Bi2CuFeO6 [#146] by ML-r2SCAN+U and HSE06 => maximum thickness-mode electromechanical coupling coefficient k_t² 20.33 %
BaSr2Ga6O12 [#174] by ML-r2SCAN => maximum thickness-mode electromechanical coupling coefficient k_t² 0.27 %
GaSnMoO6 [#102] by ML-PBEsol+U => maximum thickness-mode electromechanical coupling coefficient k_t² 0.09 %
LuBi7Sb8O32 [#5] by ML-r2SCAN => maximum thickness-mode electromechanical coupling coefficient k_t² 0.36 %